Crystal & Functional & Valence band step from InP to BaHBr [eV] \\
\hline
PbFCl-type BaHBr(001)/cubic InP(110) interface, lattice match 3 & ML-r²SCAN+rVV10 with HSE06 band edges & -1.09 \\